Machine-learning estimates, not calculations

film of cubic Fe(110) on antiperovskite K₃OI(100) by surrogate r²SCAN+rVV10 (remark: this method failed a lab check: work of separation) → work of separation 1.5 J/m²